Estimates for ideal, clean interfaces

We ran ML-r²SCAN+rVV10 on BaMoO4(001) covered by Ni3Sn4(001) (remark: this method failed a lab check: work of separation) and found that its ideal work of separation (W_sep) is 0.57 J/m².
When ZnSnSb2(110) covered by FePt(100) is calculated with ML-r²SCAN+rVV10 (remark: this method failed a lab check: work of separation), the ideal work of separation (W_sep) is 2.47 J/m².
We ran ML-r²SCAN+rVV10 on Pt5Se4(001) covered by PdCu3(100) and found that its ideal work of separation (W_sep) is 2.03 J/m².
When Ti6Ge5(110) covered by TiAlN2(001) [rock salt (100)] is calculated with ML-r²SCAN+rVV10, the ideal work of separation (W_sep) is 2.3 J/m².
When Ir(110) covered by Ru2B3(10-12) is calculated with ML-r²SCAN+rVV10, the ideal work of separation (W_sep) is 4.63 J/m².
When MgGeO3(11-1) covered by As(0001) is calculated with ML-r²SCAN+rVV10 (remark: this method failed a lab check: work of separation), the ideal work of separation (W_sep) is 0.49 J/m².
When ScPt(110) covered by FeRh(110) is calculated with ML-r²SCAN+rVV10, the ideal work of separation (W_sep) is 2.97 J/m².
When P213 RhSi(110) on P213 RuSi(110) is calculated with ML-r²SCAN+rVV10 (remark: this method failed a lab check: work of separation), the ideal work of separation (W_sep) is 4.65 J/m².
When RbYS2(0001) covered by InSe(0001) (P63/mmc) is calculated with ML-r²SCAN+rVV10, the ideal work of separation (W_sep) is 0.23 J/m².
When Ge(100) covered by PrN(100) is calculated with ML-r²SCAN+rVV10, the ideal work of separation (W_sep) is 1.07 J/m².
We ran ML-r²SCAN+rVV10 on Fddd TiSi2(010) on P63/mmc LaSeF(10-10) (remark: this method failed a lab check: work of separation) and found that its ideal work of separation (W_sep) is 0.89 J/m².
When Ir(001)/Ga-terminated Ti2GaC(0001) (211 MAX type) is calculated with ML-r²SCAN+rVV10 (remark: this method has passed no lab check, and failed one on pairs that react), the separation work is 5.09 J/m².
When Pm-3m TiIr3(111) on I4/mmm MoSi2(001) is calculated with ML-r²SCAN+rVV10, the ideal work of separation (W_sep) is 4.69 J/m².
When I-4 ZnGa2S4(100) on P21/m ZrS3(001) is calculated with ML-r²SCAN+rVV10, the ideal work of separation (W_sep) is 0.16 J/m².
When TiB2(0001) covered by body-centered cubic W(100) is calculated with ML-r²SCAN+rVV10, the ideal work of separation (W_sep) is 6.11 J/m².
We ran ML-r²SCAN+rVV10 on SiGe(110) covered by PrMg(110) (remark: this method failed a lab check: work of separation) and found that its ideal work of separation (W_sep) is 2.65 J/m².
When Co2FeAl(110) covered by LiPd(10-11) is calculated with ML-r²SCAN+rVV10, the ideal work of separation (W_sep) is 2.83 J/m².
We ran ML-r²SCAN+rVV10 on Co(0001)/Li-terminated LiAlO2(101) (γ-LiAlO2 type) (remark: this method failed a lab check: a work of adhesion's change between two substrates) and found that its separation work is 0.84 J/m².
When HfC(100) covered by LaPd3(100) is calculated with ML-r²SCAN+rVV10, the ideal work of separation (W_sep) is 2.82 J/m².
We ran ML-r²SCAN+rVV10 on K(110) on MgF2(101) (rutile structure) (remark: this method failed a lab check: a work of adhesion's change between two substrates) and found that its separation work is 0.35 J/m².
We ran ML-r²SCAN+rVV10 on SnTe(110) covered by TbMg(110) (remark: this method failed a lab check: work of separation) and found that its ideal work of separation (W_sep) is 1.77 J/m².
When CrCl3(0001) covered by Al(111) is calculated with ML-r²SCAN+rVV10 (remark: this method failed a lab check: work of separation), the ideal work of separation (W_sep) is 0.26 J/m².
We ran ML-r²SCAN+rVV10 on Pb(001)/ZrO2(001) (tetragonal zirconia structure) (remark: this method failed a lab check: a work of adhesion's change between two substrates) and found that its separation work is 0.46 J/m².
When K2Se(110) covered by Nb3Au(110) is calculated with ML-r²SCAN+rVV10 (remark: this method failed a lab check: work of separation), the ideal work of separation (W_sep) is 1.22 J/m².
When P-3m1 Sm2O2S(0001) on Fm-3m Tl2PtCl6(110) is calculated with ML-r²SCAN+rVV10, the ideal work of separation (W_sep) is 0.37 J/m².
We ran ML-r²SCAN+rVV10 on NiS(02-21) covered by Nb3S4(10-10) and found that its ideal work of separation (W_sep) is 1.84 J/m².
We ran ML-r²SCAN+rVV10 on Mo3Al2C(110) covered by NbAu2(10-11) and found that its ideal work of separation (W_sep) is 3.59 J/m².
When Al(100) covered by ZrSi(001) is calculated with ML-r²SCAN+rVV10, the ideal work of separation (W_sep) is 2.32 J/m².
We ran ML-r²SCAN+rVV10 on YRh2(100) covered by NdPt2(110) and found that its ideal work of separation (W_sep) is 3.56 J/m².
When Si(111) covered by ZrMo2O8(20-1) is calculated with ML-r²SCAN+rVV10, the ideal work of separation (W_sep) is 2.28 J/m².
When Pd(111)/MoB(110) (α-MoB type) is calculated with ML-r²SCAN+rVV10 (remark: this method has passed no lab check, and failed one on pairs that react), the separation work is 4 J/m².
When Pm-3n Mo3Ga(100) on Pnma Sr3GeO(010) is calculated with ML-r²SCAN+rVV10 (remark: this method failed a lab check: work of separation), the ideal work of separation (W_sep) is 2 J/m².